Estimated by a model fitted to DFT

| Compound | Theory | Remark | Work of separation [J/m²] |
|---|---|---|---|
| bcc K(110)/tetragonal Sn(101) interface | ML-predicted r2SCAN+rVV10 | - | 0.92 |
| tetragonal Hf₅Te₄(100)/cubic Nb₃Ge(100) interface | ML-predicted r2SCAN+rVV10 | - | 2.58 |
| cubic LaPd₃(111)/orthorhombic Ag₂SO₄(001) interface | ML-predicted r2SCAN+rVV10 | this method failed a lab check: work of separation | 2.08 |
| R-3m LaCuO2(01-12) on P21/c Ca3WO6(10-1) | ML-predicted r2SCAN+rVV10 | - | 1.44 |
| P63/mmc Ru(0001) on F-43m GaAs(111)A | ML-predicted r2SCAN+rVV10 | this method failed a lab check: work of separation | 2.58 |
| tetragonal ZrAl₃(001)/cubic ZnSe₂(100) interface | ML-predicted r2SCAN+rVV10 | this method failed a lab check: work of separation | 2.02 |
| cubic YSb(100)/fcc Pb(100) interface | ML-predicted r2SCAN+rVV10 | - | 0.71 |
| cubic Pd₃Sn(100)/hexagonal Be(0001) interface | ML-predicted r2SCAN+rVV10 | - | 4.12 |
| hexagonal NbB₂(112̄0)/orthorhombic SrCaSn(100) interface | ML-predicted r2SCAN+rVV10 | this method failed a lab check: work of separation | 1.83 |
| cubic Mo₃Ge(100)/cubic TaIr₃(100) interface | ML-predicted r2SCAN+rVV10 | - | 4.77 |
| tetragonal AlInP₂(100) [zincblende (110)]/cubic BaZrO₃(100) interface | ML-predicted r2SCAN+rVV10 | - | 1.1 |
| Pm-3m YbIn(110) on Pm-3m Rb3AuO(110) | ML-predicted r2SCAN+rVV10 | this method failed a lab check: work of separation | 0.93 |